Surrogate-model predictions

At the ML-estimated DFT-HSE06 level, Sc on C's site next to interstitial vanadium (V, which isn't a vacancy) in 4H-SiC (P63mc) shows an association energy (energy released on pairing) for EF at the CBM of 0.86 eV.

At the ML-estimated HSE06 level, interstitial C next to interstitial H in theta-Al2O3 (C2/m) shows a binding energy of the complex formed via C_i(+1) + H_i(+1) → C_i–H_i(+2) of -0.36 eV.

At the ML-HSE06 level, Na on Hf's site next to interstitial Be in baddeleyite-type HfO2 shows an association energy for Na_Hf(-1) + Be_i(+2) → Na_Hf–Be_i(+1) of 1.17 eV.

At the surrogate HSE06 level, the Ag-on-Al substitution and As substituting for N on neighbouring sites in wurtzite AlN (P63mc) shows a neutral-state association energy of 2.19 eV.